# Predictions of a model fitted to DFT for materials that may not exist (not simulated directly)

## Mg18Mn3ZnCu2O24 (space group P-1)
ML-r²SCAN+U results
G-modulus: 106 GPa